| Formula | Symmetry | Theory | Long-wavelength refractive index |
|---|---|---|---|
| Cs₂KMo₃F₁₂ | C2/m | ML-r²SCAN+U shifted to the HSE06 gap | 1.55 |
| Sr₂Ca₂As₂O | P1̄ | ML-r²SCAN+rVV10 shifted to the HSE06 gap | 2.6 |
| YPuI₄Cl₄F₄ | P1̄ | ML-r²SCAN+rVV10 shifted to the HSE06 gap | 2.1 |
| CsTlV₂O₆ | P4̄ | ML-r²SCAN shifted to the HSE06 gap + SOC | 1.9 |
| Li₃IrO₄ | P4₂/mnm | ML-r²SCAN shifted to the HSE06 gap | 2.5 |
| Rb₂La₂As₂P₄O₁₆(OH)₂ | P1̄ | ML-r²SCAN shifted to the HSE06 gap | 1.6 |
| KNdSiS₄ | P2₁ | ML-r²SCAN+rVV10 shifted to the HSE06 gap | 2.2 |
| Rb2SnOSe2 | C2/m | ML-r²SCAN+rVV10 shifted to the HSE06 gap | 2.0 |
| PbSbSe2I | Cc | ML-r²SCAN+rVV10 shifted to the HSE06 gap | 3.5 |
| K₃Ac₃Sn₄Se₁₃ | Cmcm | ML-r²SCAN+rVV10 shifted to the HSE06 gap | 2.6 |
| Li8H11N3O4Ag | P-1 | ML-r²SCAN+rVV10 shifted to the HSE06 gap | 1.7 |
| N₁₀K₇Br₅O₂ | Cc | ML-r²SCAN+rVV10 shifted to the HSE06 gap | 1.7 |